## Mn4Te3Se in P-6m2
ML-r²SCAN results
electronic permittivity: 10.7

## Si<sub>0.57</sub>Y<sub>0.22</sub>Al<sub>0.21</sub>O<sub>1.211</sub>N<sub>0.383</sub> glass
ML-r²SCAN results
remark: a learned potential made the glass
estimated gap with tail states: 3.70 eV

## cobalt distannide/gallium nitride (10-10) interface
ML-r²SCAN with HSE06 band edges results
remark: this method failed a lab check
electron barrier: 1.15 eV

## Mg<sub>2</sub>MnSe<sub>3</sub> in No. 146
ML-GW (G0W0@r²SCAN) results
estimated band gap: 4.03 eV